Estimated by a model fitted to DFT

## monoclinic Ga2O3, N-Cr pair (N_O–Cr_i)
ML-predicted HSE06 results
association energy (N_O⁻ + Cr_i⁺ -> (N_O-Cr_i)⁰, > 0 is attractive): 0.75 eV

## ZnTe [F-43m], In on Zn's site next to Si on Te's site
ML-predicted HSE06 results
association energy (In_Zn⁺ + Si_Te²⁻ -> (In_Zn-Si_Te)⁻, > 0 is attractive): 0.99 eV

## bixbyite In2O3, F-Sr pair (F_O–Sr_In)
ML-predicted HSE06 results
remark: shallow levels aren't counted
donor level (0/+) above Ev: 0.33 eV

## 3C-SiC, Ge-vacancy pair (Ge_C–V_C)
estimated HSE06 results
remark: shallow levels aren't counted
transition level (0/2+) above Ev: 1.62 eV